Estimates, from a fitted model

Columns: ML-estimated energy gap [eV]; ML-estimated enthalpy of formation from the elements [eV/atom]; ML-estimated thermal conductivity λ [W/mK]; ML-estimated volume per atom [Å³]; ML-estimated characteristic Debye temperature [K]
Ba₂YAlTe₅ | 1.5 -1.5 0.64 35.0 179
MgSb | 0.73 -0.37 2.9 27.2 248
Ba0.48Sr0.02TaO3 | 3.7 -3.2 2.3 13.71 393
P₀.₉₆Sb₀.₀₄ (No. 166) | 1.0 -0.02 7.0 20.0 367
Bi₄Pb₇S₁₃ (No. 12) | 0.72 -0.41 0.69 25.9 184
Ca₂Ga₂Te₅ (No. 61) | 1.2 -1.0 1.0 31.1 186
Ho₃In₀.₂Ga₀.₈Se₆ | 2.0 -1.7 1.0 25.2 230
Ba2Cu2Yb0.3Bi3.7O10 (P21/c) | 1.8 -1.7 1.4 15.73 259
Lu₂NiO₄ | 3.3 -3.0 3.4 11.80 359
Ga0.78Co0.22As | 0.9 -0.35 6.9 21.2 318
NdFeNi₃O₆ | 1.9 -1.9 4.4 10.91 459
Rb₁₀Mg₄Sn₄S₁₇ | 2.9 -1.3 0.9 29.9 190
Cd₀.₀₅In₀.₉Te₀.₁As₀.₉₅ | 0.57 -0.28 4.4 28.3 229
ZnSbSe₃ | 1.5 -0.42 0.9 25.7 185
ZnCu₂O₃ | 1.4 -1.1 4.9 10.36 367
CsCuHfS₃ | 1.6 -1.5 0.9 23.5 221
O₆SbSr₂Y | 4.1 -3.0 3.1 14.04 484
Tb3MnAlS7 | 2.1 -1.9 1.1 20.8 301
Cs₂SiTe₃ (No. 12) | 1.9 -0.9 0.68 43.8 106
AlAg₁.₇₅Sb₅.₇₅Se₁₀.₉₅Na₀.₀₅ | 1.0 -0.33 0.56 26.2 169
K₆SeI₄ | 3.6 -1.6 1.0 42.1 144
SrSe₀.₉₇P₀.₀₃ | 3.8 -2.3 5.3 30.2 260
TeMo₂O₃ | 1.1 -1.6 11 14.76 312
Ag₀.₇₅Cu₀.₂₅NiSbS₃ (No. 19) | 1.0 -0.34 0.64 19.66 238
Cu₅O₁₄Ru₅ | 0.45 -1.0 6.1 10.20 420
Ag₆AsS₅Br | 1.4 -0.19 0.24 21.6 168
Li0.1Ni0.9O | 3.8 -1.3 13 9.08 601
V2Zn3H4O10 | 3.1 -1.8 2.1 10.51 400
MgRbBr₃ | 6.3 -2.0 0.72 30.7 167
YVS₂O₈ (No. 39) | 2.8 -2.2 2.3 12.48 414
Li₂GePbS₃.₅O₀.₅ (No. 121) | 2.5 -1.0 1.1 19.72 255
Mg₀.₂₅Zn₀.₇₅Se | 3.0 -1.0 5.0 23.5 268